Values estimated by a neural network for real and hypothetical materials (not simulated directly):

Ba2HfZn3Ge4 (P-4m2) by ML-r²SCAN -> color coordinate L* 76
FePt2RhO6 (C2) by ML-r²SCAN -> color coordinate L* 63
NpMn2AlFeCu2 (Fm-3m) by ML-r²SCAN -> color coordinate L* 78
Sc6Ni5Ru (Cmmm) by ML-r²SCAN -> color coordinate L* 66
La4AgGeO (Cmcm) by ML-r²SCAN -> color coordinate L* 75
SrMgAgAu2 (I-4m2) by ML-r²SCAN -> color coordinate L* 86
TiNbCuZnGa4 (P4/mmm) by ML-r²SCAN -> color coordinate L* 76
ScAl5Cu2IrRu6 (R-3m) by ML-r²SCAN -> color coordinate L* 75
SiTaPd14 (P4/mmm) by ML-r²SCAN -> color coordinate L* 83
Ca2Pt2Sb (C2/c) by ML-r²SCAN -> color coordinate L* 73
PdMn2B4 (Immm) by ML-r²SCAN -> color coordinate L* 76
Li2Sb (P-62c) by ML-r²SCAN -> color coordinate L* 67
SnTa3Se6 (P6_3/mcm) by ML-r²SCAN -> color coordinate L* 68
Co7P25 (R-3) by ML-r²SCAN -> color coordinate L* 74
PtAgB (R-3m) by ML-r²SCAN -> color coordinate L* 80
SrY5Mg6 (Immm) by ML-r²SCAN -> color coordinate L* 77
Y2Rh2Si3 (Cmcm) by ML-r²SCAN -> color coordinate L* 74
ZrCoSi (P4/nmm) by ML-r²SCAN -> color coordinate L* 75
TcPt2Al (P4/mmm) by ML-r²SCAN -> color coordinate L* 82
La2YMn3Al12Pd (P-31m) by ML-r²SCAN -> color coordinate L* 80
Sr3In2Ga16Ag4Pd6 (P4mm) by ML-r²SCAN -> color coordinate L* 85
Sr2RhAuIn4 (Amm2) by ML-r²SCAN -> color coordinate L* 77
BaPtAl3 (Cmcm) by ML-r²SCAN -> color coordinate L* 78
AuIrIn (Pmmn) by ML-r²SCAN -> color coordinate L* 77
PdAuSb6 (R-3) by ML-r²SCAN+rVV10 -> color coordinate L* 87
Zr5Ir2Sn2 (Cmce) by ML-r²SCAN -> color coordinate L* 75
Au5Ga6 (Immm) by ML-r²SCAN -> color coordinate L* 90
Mg2Fe6Ge7Pd4 (P-31m) by ML-r²SCAN -> color coordinate L* 77
Zr6AuSn2 (P-62m) by ML-r²SCAN -> color coordinate L* 77
Cu5Si3SnPd5 (C2/m) by ML-r²SCAN -> color coordinate L* 80
Ca4Cu3S5 (P6_3/mmc) by ML-r²SCAN -> color coordinate L* 51
Au7In2Ga2 (Cmc2_1) by ML-r²SCAN -> color coordinate L* 89